Machine-learning estimates, not calculations

Task: estimate the surrogate HSE06 result for the Bi_C-Cl_Si complex in 3C-SiC (remark: shallow levels aren't counted).
Answer: (+1/0) level measured from the valence band maximum 1.51 eV